Estimates, from a fitted model

For each compound: ML-estimated fundamental band gap [eV]; ML-estimated Debye temperature [K]
HfS₁.₂₈Se₀.₇₂: 1.64, 214
Ibam Na2ZnTe2: 2.59, 175
Pnma K0.04Na0.96LiTe: 2.95, 242
TiCr₀.₀₄P₀.₉₆O₄: 2.50, 573
orthorhombic CuS₃Br (Pmna): 1.85, 194
Cu₀.₉Ag₀.₁BS₂: 3.48, 455
TiZnN₂: 2.49, 509
Lu0.6Ce0.4VS4: 1.29, 255